# Estimates from a network trained on simulations for known or invented materials

Compound  Space group  Method  Result
HgSc4S2  Cmcm, orthorhombic  ML-r²SCAN+rVV10  Fermi-level density of states 0.623 per eV per atom
Ni3Si2Se5(SeH)4  P31m  ML-r²SCAN+rVV10  effective mass of holes in the a–b plane 0.91 m0
Fe3GaAl2Li2Na4O12  P1, triclinic  ML-r²SCAN+U  predicted direct-gap volume deformation potential aV 0.46 eV
GeSi4S6  F-43m, cubic  ML-r²SCAN  maximum longitudinal piezoelectric voltage coefficient 37 mV m/N